Approximate values from a learned model for materials that may not exist.

With ML-r²SCAN, we obtain for the Pd-Cu-Sn compound PdCu₂Sn₄ (No. 166) a reflectance at 650 nm of 71.7 %.

Calculations on the Au-Cu compound Au₂Cu (No. 71) with ML-r²SCAN yield a reflectance at 650 nm of 78.3 %.

With ML-r²SCAN, we obtain for TbCr2Ir5C2 (P-6m2) a reflectance at 650 nm of 56.5 %.

With ML-r²SCAN, we obtain for the Sc-Ga-Ni-Ir compound Sc₂Ga₂NiIr₃ (No. 4) a reflectance at 650 nm of 55.3 %.

With ML-r²SCAN, we obtain for the cesium copper sulfide CsCu₂S₂ (No. 139) a reflectance at 650 nm of 13.1 %.

Calculations on Sc6WNi5 (Cmmm) with ML-r²SCAN yield a reflectance at 650 nm of 48.8 %.

With ML-r²SCAN, we obtain for the Y-Mg-Cu compound YMg₂Cu₃ (No. 164) a reflectance at 650 nm of 74.4 %.

With ML-r²SCAN, we obtain for the Ba-Sr-Mg-Au compound Ba₂SrMgAu₂ (No. 25) a reflectance at 650 nm of 63.6 %.

With ML-r²SCAN, we obtain for AsGePd₆Sr₂ (No. 12) a reflectance at 650 nm of 48.8 %.

Calculations on La5SbS4 (Immm) with ML-r2SCAN+rVV10 yield a reflectance at 650 nm of 23.0 %.

With ML-r²SCAN, we obtain for Y6CuSe2S3 (C2/m) a reflectance at 650 nm of 52.6 %.

With ML-r²SCAN, we obtain for the K-Mg-Ag-Ga compound KMgAgGa (No. 216) a reflectance at 650 nm of 61.8 %.

With ML-r²SCAN, we obtain for the Sr-Pd-Mg compound Sr₂PdMg₄ (No. 38) a reflectance at 650 nm of 74.4 %.

Calculations on Nb12Mo8CN3 (C2) with ML-r²SCAN yield a reflectance at 650 nm of 59.9 %.

Calculations on AgAsCeSe (No. 129) with ML-r²SCAN yield a reflectance at 650 nm of 42.7 %.

Calculations on Ni5ZnTe (P4/mmm) with ML-r²SCAN yield a reflectance at 650 nm of 69.6 %.